# Neural-network predictions (not first-principles results)

Compound, Symmetry, Case, Method, E_vac − EF [eV]
cubic IrSrGe, P213, (210) surface plane, ML-r2SCAN, 3.5
rhombohedral IrFe4Sc3Zr7, R-3m, (0001) surface plane, ML-r2SCAN, 3.1
monoclinic Co3B2, C2/m, (113) surface plane, ML-r2SCAN, 5.1
orthorhombic HgCdAl6Mn2Zr3, Pmmn, (001) surface plane, ML-r2SCAN, 4.2